Learned estimates of DFT results for materials that may not exist

[ML-HSE06 hybrid DFT] monoclinic Sr6Ge5O15 (No. 5), Br_O (remark: further charges may be stable): charge-state transition level (+1/0) referenced to the VBM = 2.5 eV
[ML-r2SCAN+rVV10 with HSE06 band edges] orthorhombic ordered MgTe0.75S0.25 (No. 31), Na_Te (remark: further charges may be stable): charge-state transition level (+1/0) referenced to the VBM = 2.5 eV
[ML-HSE06 hybrid DFT] tetragonal CeThS4 (No. 123), Ce_i (remark: further charges may be stable): charge-state transition level (+1/0) referenced to the VBM = 1.5 eV
[ML-r2SCAN with HSE06 band edges] trigonal CaGaSnH (No. 156), V_Sn (remark: further charges may be stable): charge-state transition level (+1/0) referenced to the VBM = 0.0 eV
[ML-HSE06 hybrid DFT] Ti5Si16OsPt2O48 (R-3m), O vacancy (remark: further charges may be stable): charge-state transition level (+1/0) referenced to the VBM = 1.2 eV
[ML-HSE06 hybrid DFT] In7GaO12 (C2/c), Sn on In's site (remark: further charges may be stable): charge-state transition level (+1/0) referenced to the VBM = 2.7 eV
[ML-HSE06 hybrid DFT] tetragonal Ag2BeSnSe4 (No. 82), Ge_Be (remark: further charges may be stable): charge-state transition level (+1/0) referenced to the VBM = 0.9 eV
[ML-r2SCAN with HSE06 band edges] TiAs2O7 (C2/c), Ta on As's site (remark: further charges may be stable): charge-state transition level (+1/0) referenced to the VBM = 1.3 eV
[ML-HSE06 hybrid DFT] ZnGaON (Pca21), Al on Zn's site (remark: further charges may be stable): charge-state transition level (+1/0) referenced to the VBM = 2.7 eV
[ML-DD-RSH-CAM] NaCa2TcN4 (Pmn21), Si on Tc's site (remark: further charges may be stable): charge-state transition level (+1/0) referenced to the VBM = 1.5 eV
[ML-r2SCAN+rVV10 with HSE06 band edges] monoclinic C16H6O8Pb2 (No. 12), Cl_O (remark: further charges may be stable): charge-state transition level (+1/0) referenced to the VBM = 2.1 eV
[ML-r2SCAN with HSE06 band edges] monoclinic ZrF4 (No. 14), H_i (remark: further charges may be stable): charge-state transition level (+1/0) referenced to the VBM = 6.4 eV